Surrogate-model predictions

We ran ML-r2SCAN+rVV10 on a Fe3O4 (100) (Fd-3m)/CdGeAs2 (100) (I-42d) junction (remark: this method failed a lab check: work of separation) and found that its work of separation is 0.81 J/m2.
We ran ML-r2SCAN+rVV10 on I41/amd YSi2(001) on Pm-3m LaPb3(110) and found that its work of separation is 1.5 J/m2.
We ran ML-r2SCAN+rVV10 on a C (0001) (P63/mmc)/Ta2B (101) (I4/mcm) junction and found that its work of separation is 1.31 J/m2.
We ran ML-r2SCAN+rVV10 on P4132 Nb3Al2C(110) on R-3 CaMgC2O6(21-34) (remark: this method failed a lab check: work of separation) and found that its work of separation is 1.05 J/m2.
We ran ML-r2SCAN+rVV10 on a C (100) (Fd-3m)/PdS (001) (P42/m) junction and found that its work of separation is 2.09 J/m2.
When Aea2 Si2CN4(100) on Fm-3m Rb2O(111) is calculated with ML-r2SCAN+rVV10, the work of separation is 0.53 J/m2.
When a NbSe2 (0001) (P63/mmc)/Nb3B4 (101) (Immm) junction is calculated with ML-r2SCAN+rVV10, the work of separation is 1.99 J/m2.
We ran ML-r2SCAN+rVV10 on a PdGa (111) (P213)/Mg (10-10) (P63/mmc) junction and found that its work of separation is 2.5 J/m2.